ML estimates for known or invented materials

Crystal & Functional & Remark & Schottky barrier height for electrons [eV] \\
\hline
monolayer BiOBr on Cd(10-10) & ML-r2SCAN+rVV10 with HSE06 band edges & this method failed a lab check & -0.39 \\